(001)-oriented SrGa2Bi2B2O10 surface [P-1, no. 2] by ML-r²SCAN -> ionization potential 5.54 eV
(101)-oriented ordered Sr10Si7.5Sn2.5O surface [P4mm, no. 99] by ML-r²SCAN -> ionization potential 3.00 eV
(100)-oriented ordered Cs0.875Na0.125Si surface [Pa-3, no. 205] by ML-r²SCAN -> ionization potential 2.26 eV
(10-11)-oriented AlSeCl surface [P3c1, no. 158] by ML-r²SCAN -> ionization potential 7.02 eV
(0001)-oriented Tl2SeO3 surface [P-3m1, no. 164] by ML-r²SCAN -> ionization potential 5.21 eV
(113)-oriented CsInSb2As2 surface [C2, no. 5] by ML-r2SCAN+rVV10 -> ionization potential 4.06 eV
(100)-oriented MgSrSn2O3Te surface [P21, no. 4] by ML-r²SCAN -> ionization potential 4.85 eV
(0001)-oriented Ge3MoO6 surface [P312, no. 149] by ML-r2SCAN+U -> ionization potential 5.84 eV
(100)-oriented Zn2CdSSe2 surface [Cmc21, no. 36] by ML-r2SCAN+rVV10 -> ionization potential 6.20 eV
(0001)-oriented CsGa4CN3 surface [P63/mmc, no. 194] by ML-r²SCAN -> ionization potential 1.21 eV
(01-12)-oriented CsHf2N3 surface [P-3m1, no. 164] by ML-r²SCAN -> ionization potential 3.05 eV
(301)-oriented YFe2BiN4O4 surface [I41/amd, no. 141] by ML-r²SCAN -> ionization potential 4.36 eV
(102)-oriented BiMg2GaO6 surface [P21/c, no. 14] by ML-r2SCAN+rVV10 -> ionization potential 6.49 eV
(20-3)-oriented AgRhS2 surface [P21/m, no. 11] by ML-r2SCAN+rVV10 -> ionization potential 5.54 eV
(001)-oriented SeO3 surface [P21/c, no. 14] by ML-r2SCAN+U+rVV10 -> ionization potential 9.53 eV
(01-12)-oriented CaMgTiN2O surface [P-3m1, no. 164] by ML-r2SCAN+rVV10 -> ionization potential 3.52 eV
(10-10)-oriented Ge6Te6Ir3Rh surface [P63/m, no. 176] by ML-r²SCAN -> ionization potential 4.88 eV
(201)-oriented ordered Cs0.25Rb0.75LiMnSe2 surface [C2221, no. 20] by ML-r²SCAN -> ionization potential 3.74 eV
(010)-oriented AgMgGaS3 surface [Cm, no. 8] by ML-r²SCAN -> ionization potential 6.01 eV
(110)-oriented OsBr4 surface [Pbca, no. 61] by ML-r2SCAN+rVV10 -> ionization potential 6.08 eV
(131)-oriented Ca3Lu2O6 surface [C2/m, no. 12] by ML-r2SCAN+rVV10 -> ionization potential 4.51 eV
Al5Sb3Se3 [Pc], (010) surface by ML-r2SCAN+rVV10 -> ionization potential 5.50 eV
(11-20)-oriented Ba4WO6 surface [R-3c, no. 167] by ML-r²SCAN -> ionization potential 1.76 eV
Ga3AsO3 [P1], (101) surface by ML-r2SCAN+rVV10 -> ionization potential 5.89 eV